Surrogate-model predictions for real and hypothetical materials (not calculations).

[an ML model of a learned potential] La0.48Si0.32Ti0.2O1.76 glass: mass density ρ_m = 4.8 g/cm^3
[an ML model of a learned potential] Te0.73Ge0.14As0.13 glass: mass density ρ_m = 5.4 g/cm^3
[an ML model of a learned potential] Se0.71Ge0.15Si0.14 glass: mass density ρ_m = 3.5 g/cm^3
[an ML model of a learned potential] amorphous Sc75Ta25 oxide: mass density ρ_m = 5.1 g/cm^3
[an ML model of a learned potential] silicon yttrium oxynitride glass (Si0.77Y0.23O1.212N0.448): mass density ρ_m = 3.2 g/cm^3
[an ML model of a learned potential] silicon aluminum scandium oxynitride glass (Si0.73Al0.17Sc0.1O1.135N0.487): mass density ρ_m = 2.7 g/cm^3
[an ML model of a learned potential] amorphous As12Ge9Si3Se76: mass density ρ_m = 4.0 g/cm^3
[an ML model of a learned potential] silicon scandium tantalum oxynitride glass (Si0.67Sc0.17Ta0.16O1.214N0.52): mass density ρ_m = 3.7 g/cm^3
[an ML model of a learned potential] As0.47S0.43Ge0.05Si0.05 glass: mass density ρ_m = 3.2 g/cm^3
[an ML model of a learned potential] Si0.55Mg0.37Ti0.08O1.63 glass: mass density ρ_m = 2.6 g/cm^3
[an ML model of a learned potential] Ge0.33Te0.31Sb0.25Si0.11 glass: mass density ρ_m = 5.2 g/cm^3
[an ML model of a learned potential] Si0.78Ta0.16Al0.06Ox glass: mass density ρ_m = 3.0 g/cm^3
[an ML model of a learned potential] amorphous La54Sb39Ti7 oxynitride with 14% N: mass density ρ_m = 5.5 g/cm^3
[an ML model of a learned potential] silicon tantalum yttrium oxynitride glass (Si0.65Ta0.26Y0.09O1.569N0.344): mass density ρ_m = 4.1 g/cm^3
[an ML model of a learned potential] amorphous Ge92Ta8 oxide: mass density ρ_m = 3.5 g/cm^3
[an ML model of a learned potential] Si0.46Ta0.4Ti0.14O2.2 glass: mass density ρ_m = 4.2 g/cm^3